According to ML-r²SCAN+rVV10, monoclinic Hf₂TeO₆ [P2₁/c] has an estimated dE_g^dir/d ln V of 1.04 eV. At the ML-r²SCAN level, pyrochlore Tb₂Hf₂O₇ (remark: 4f levels left out) shows an estimated dE_g^dir/d ln V of 2.52 eV.